# Learned estimates of DFT results (not simulated directly)

junction between LaAl0.25Sc0.75O3 and Sr0.5Ca0.5SnO3, (001) orientation, at the in-plane lattice constant of SrTiO3
functional: an ML model of a dielectric-dependent hybrid + spin-orbit coupling
remark: this method failed a lab check
hole barrier from the first layer into the second: 0.84 eV

Sn3S2 (No. 62)
functional: ML-r2SCAN+rVV10
shear modulus: 18.9 GPa

LiHgPS4 (I-4), interstitial H
functional: an ML model of the study of a defect (r2SCAN+rVV10, against HSE06's band edges)
remark: further charges may be stable
defect's formation energy in mid-gap, under the growth that favours it: 1.26 eV

FrNiP3O9 (R32)
functional: ML-r2SCAN+U
hole mass: 10.7 m_e

Ga20Te3P12Se9 (No. 111), vacancy on the Te sublattice, under the most favorable growth conditions for the defect
functional: ML-r2SCAN with HSE06 band edges
remark: further charges may be stable
formation energy with Fermi level in mid gap: 1.38 eV

Be6YbGe3S14 (No. 148)
functional: ML-r2SCAN+rVV10
bulk modulus: 53 GPa

metallic silver, dilute Ti solute
functional: ML-r²SCAN
heat of solution from its element: 0.60 eV

Li2PdCu (Fm-3m)
functional: ML-r²SCAN
bulk modulus: 70 GPa

TaRb3Se4 (No. 62), temperature: 300
functional: ML-r2SCAN+rVV10
mean lattice thermal conductivity with one isotope of each element at 300 K by the Boltzmann equation in r2SCAN: 0.282 W/(m K)

junction between Hg0.5Cd0.5Se0.6875Te0.3125 and GaAs, (001) orientation, at the in-plane lattice constant of Cd0.4375Mg0.5625S
functional: ML-HSE06 + spin-orbit coupling
remark: this method failed a lab check
electron barrier from the first layer into the second: 0.79 eV

Bi7GdSr4Te16 (No. 14)
functional: ML-r2SCAN and r2SCAN+rVV10
static dielectric constant: 36.8

monolayer GaS on Mo(111)
functional: ML-r2SCAN+rVV10 with HSE06 band edges
remark: this method failed a lab check
electron barrier: 1.00 eV

cubic Li2Te(111)/trigonal Sm2O2Se(01-11) junction
functional: ML-r2SCAN+rVV10 with HSE06 band edges
remark: 4f levels left out
valence offset (film less substrate): 0.46 eV

Ba6HfTe3P2Pd3 (001) surface (No. 11)
functional: ML-r²SCAN
work function: 2.21 eV

AgGa2LiAs2S8 (No. 82), 300 K
functional: ML-r²SCAN
isotopically pure lattice thermal conductivity: 1.29 W/(m K)

junction between In0.625Al0.125Ga0.25As and InP, (001) orientation, at the in-plane lattice constant of InP
functional: ML-HSE06 + spin-orbit coupling
remark: this method failed a lab check
electron barrier from the first layer into the second: 0.24 eV

Zn0.5Cd0.5Se/In0.25Al0.75As on InP(001)
functional: ML-HSE06 + spin-orbit coupling
remark: this method failed a lab check
hole barrier from the first layer into the second: -0.59 eV

glassy Sr0.62Ba0.28Ca0.1O0.68N0.21
functional: ML-r2SCAN+rVV10
remark: a learned potential made the glass
density: 4.54 g/cm³

Si-ended Mo3Si(110)/W(110) interface
functional: ML-r2SCAN+rVV10
remark: this method failed a lab check
work of separation: 4.65 J/m²

glassy SiO2–Li2O–SrO–Y2O3 (59.5 mol% SiO2, 13.1 mol% Li2O, 21.4 mol% SrO, 6 mol% Y2O3)
functional: ML-r²SCAN
remark: a learned potential made the glass
static dielectric constant: 8.2

In3VPaCl9 (No. 14)
functional: ML-r2SCAN+rVV10
hole mass: 18.0 m_e

CuSr2Ge (10-10) surface (No. 186)
functional: ML-RPBE
adsorption energy of N by RPBE: -0.33 eV

NdBBr6 (No. 38)
functional: ML-r2SCAN+rVV10
shear modulus: 6.0 GPa

SnHf3N2 (10-10) surface (No. 194)
functional: ML-r²SCAN
work function: 3.12 eV